Q: What does ML-r2SCAN with HSE06 band edges give for Si on Ga's site in Bi25GaO39 (P1) (remark: further charges may be stable)?
A: The ε(0/+) − E<sub>v</sub> is 3.27 eV.

Q: What does ML-DD-RSH-CAM give for Se on Cd's site in Cd2AuAlSe4 (I-42m) (remark: further charges may be stable)?
A: The ε(0/+) − E<sub>v</sub> is 0.52 eV.